| crystal | symmetry | case | theory | remark | result |
|---|---|---|---|---|---|
| SrRh2GeSn | I4mm | - | ML-DFT-r2SCAN | - | calculated density 7.76 g/cm^3 |
| ZrTaSiBO8 | P21 | - | ML-r2SCANh | - | calculated density 5.91 g/cm^3 |
| LaSbO3 | R3m | - | ML-DFT-r2SCAN | - | band gap pressure coefficient -10 meV/GPa |
| SrGe(BO3)2 | R-3 | - | ML-DFT-r2SCAN | - | Fröhlich α (electrons) 3.44 |
| Nb2FeGa2 | I41/amd | - | ML-DFT-r2SCAN | - | volume scaling exponent of the magnetic moment 2.04 |
| Ba4GaON3 | Pbca | - | ML-r2SCAN shifted to the HSE06 gap | - | n∞ 2.38 |
| Hf6MnSi2 | P-62m | - | ML-DFT-r2SCAN | - | elastic stiffness C33 165 GPa |
| Cs2IClO8 | C2/c | - | ML-DFT-r2SCAN | - | frequency ω of the strongest infrared-active mode 887 cm^-1 |
| BaNdGaO4 | P2_12_12_1 | K_Ba center | ML-r2SCAN with HSE06 band edges | further charges may be stable; 4f levels left out | Ec − ε(0/−) 4.64 eV |
| Pd23Mn6Bi | P-1 | - | ML-DFT-r2SCAN | - | magnetization M 0.001 μB/atom |
| Ho5AsS4 | Immm | - | ML-DFT-r2SCAN | 4f moments left out | magnetization M 0.000 μB/atom |
| In2Ti4Bi5 | R-3m | - | ML-DFT-r2SCAN | - | calculated density 8.76 g/cm^3 |